Surrogate-model predictions

| Formula | System | Functional | Result |
|---|---|---|---|
| cubic CaF2 | first-neighbour pair formed by one Na atom in an interstitial position and P occupying one Ca site | ML-estimated HSE06 | binding energy for all-neutral constituents 4.13 eV |
| monoclinic ZrO2 | nearest-neighbour pair of O at an interstitial site and the Re-on-Zr substitution | ML-estimated HSE06 | charge-conserving binding energy for Re_Zr(+2) + O_i(-2) → Re_Zr–O_i(0) 1.18 eV |